Estimates for ideal, clean interfaces

crystal & method & remark & interfacial work of separation [J m⁻²] \\
\hline
P-31c Ti6O(0001) on Pnma SrCO3(001) & ML-predicted r²SCAN+rVV10 & this method failed a lab check: work of separation & 1.31 \\
film of tetragonal TiSb$_{2}$ (101) on 1T'-MoTe$_{2}$ (001) & ML-predicted r²SCAN+rVV10 & - & 0.53 \\
HfSi$_{2}$ (111)–Pt$_{3}$Sn (111) interface & ML-predicted r²SCAN+rVV10 & this method has passed no lab check, and failed one on pairs that react & 3.23 \\
film of hexagonal MoC (11$\bar{2}$0) on orthorhombic Ru$_{2}$Si (010) & ML-predicted r²SCAN+rVV10 & - & 4.3 \\
film of perovskite Ti$_{3}$AlC (111) on hexagonal Co (10$\bar{1}$1) & ML-predicted r²SCAN+rVV10 & - & 4.8 \\
film of orthorhombic K$_{2}$Se$_{3}$ (110) on hexagonal LiO (10$\bar{1}$0) & ML-predicted r²SCAN+rVV10 & - & 0.53 \\
P-6m2 ZrTe(10-11) on P4mm PbTiO3(100) & ML-predicted r²SCAN+rVV10 & this method failed a lab check: work of separation & 2.12 \\
film of tetragonal Nb$_{4}$N$_{5}$ (100) on fcc Pt (100) & ML-predicted r²SCAN+rVV10 & - & 3.25 \\
film of tetragonal LaCuOSe (100) on tetragonal CdAs$_{2}$ (110) & ML-predicted r²SCAN+rVV10 & - & 0.8 \\
film of monoclinic Nb$_{6}$C$_{5}$ (11$\bar{1}$) on hexagonal MoS$_{2}$ (0001) & ML-predicted r²SCAN+rVV10 & this method failed a lab check: work of separation & 1.36 \\
film of orthorhombic RuP$_{2}$ (001) on rhombohedral Fe$_{2}$O$_{3}$ (0001) & ML-predicted r²SCAN+rVV10 & - & 1.72 \\
film of orthorhombic IrGe (001) on α2-Ti$_{3}$Al (20$\bar{2}$1) & ML-predicted r²SCAN+rVV10 & - & 3.93 \\